Output of a DFT surrogate for materials that may not exist (not first-principles results):

Formula; Space group; Theory; Surface energy σ [J m⁻²]
Au2 Ba1 Cu3(21-31); P6/mmm; ML-r2SCAN meta-GGA; 0.84
Bi1 Sc2 Th1(100); Pbcm; ML-r2SCAN meta-GGA; 1.04